Calculated results with some random noise added

hexagonal boron nitride in P63/mmc, no. 194, vacancy-mediated P diffusion on the N sublattice, q=+1 by approximate HSE06 → E_mig within the (0 0 1) plane 5.49 eV